Machine-learning estimates, not calculations

NbN(100) (Fm-3m)/Ti3AlC2(0001) (P63/mmc) interface
functional: estimated r2SCAN+rVV10
ideal work of separation (W_sep): 3.6 J m-2

LiPb(01-12) (R-3m)/CuBSe2(101) (I-42d) interface
functional: estimated r2SCAN+rVV10
remark: this method failed a lab check: work of separation
ideal work of separation (W_sep): 0.9 J m-2